Learned estimates of DFT results for possibly hypothetical materials.

ML-r2SCAN+rVV10 predicts that bilayer Ag2Br(OH)3 (remark: this method failed a lab check) has an ideal work of separation of 0.507 J/m2.